These notes report only estimates from a machine-learned model of what the named methods would give, not calculations or measurements. Some random noise has been added.

At the ML-estimated r2SCAN level, the interfacial segregation energy (energy at the preferred interface site, taking the semiconductor interior as zero) for ReSi (relaxed from COD 4124670) on SiGe(001) with beryllium at a site normally held by Si at the interface (remark: an idealized interface) is -1.40 eV.
For the tellurium-on-Si substitution sitting between the ScGe film and the Si(110) surface (remark: an idealized interface), the interfacial segregation energy (energy at the preferred interface site, taking the semiconductor interior as zero) expected from ML-estimated r2SCAN is about -2.41 eV.
Applied to the Se_Si substitutional defect at the Si(001) face beneath a layer of Co (remark: an idealized interface), ML-estimated r2SCAN gives the interfacial dopant segregation energy as -1.4 eV.
The short answer is that the ML-estimated r2SCAN segregation energy (negative when the best interface site is more stable than a site inside the semiconductor) for amorphous AlLaO3 on Ge(001) with interstitial niobium at the interface (remark: an idealized interface; a learned potential made the glass) is -2.3 eV.
Note that the ML-estimated r2SCAN interface segregation energy (lowest-energy interface site minus semiconductor bulk site) for YZn on Si(110) with aluminum occupying one Si site at the interface (remark: an idealized interface) is -1.2 eV.
The table lists the ML-estimated r2SCAN best-site segregation energy (interface minus semiconductor interior) for substitutional tin on the Si site located at the Si(110)/CoSi2 (fluorite type) boundary (remark: an idealized interface) as about -0.33 eV.
This section concerns iron at an interstitial site at the interface between WSi2 (MoSi2 type) and SiGe(001) (remark: an idealized interface), whose dopant segregation energy (positive if the dopant prefers the semiconductor interior to every interface site) in ML-estimated r2SCAN is -2.17 eV.
With exchange and correlation described by ML-estimated r2SCAN, the segregation energy (energy change on moving the dopant from inside the semiconductor to its most stable interface site) for the Te_Si substitutional defect at the buried interface of NbIr-covered Si(001) (remark: an idealized interface) is -2.23 eV.
The ML-estimated r2SCAN prediction for the minimum segregation energy (interface minus semiconductor interior, at the most favourable site) of an interstitial carbon atom at the buried interface of VSi2-covered Ge(111) (remark: an idealized interface) is -3.6 eV.
Using ML-estimated r2SCAN, we find that the dopant segregation energy for one silver atom in an interstitial position at the interface of Ge(001) with an overlayer of WSi2 (remark: an idealized interface) is -1.8 eV.
At the ML-estimated r2SCAN level, the best-site segregation energy (interface minus semiconductor interior) for one carbon atom in place of a host Si atom where amorphous HfTiO4 meets Si(001) (remark: an idealized interface; a learned potential made the glass) is about -1.1 eV.
Entry for boron on a host lattice site placed at the Ir-on-Ge(001) interface (remark: an idealized interface): ML-estimated r2SCAN interface segregation energy = about -1.4 eV.
In ML-estimated r2SCAN, the dopant segregation energy (best interface site relative to the semiconductor interior, negative if the interface is preferred) associated with interstitial sulfur at an interface site in the Pd2Ge (Fe2P type)/Si(111) stack (remark: an idealized interface) is -1.1 eV.
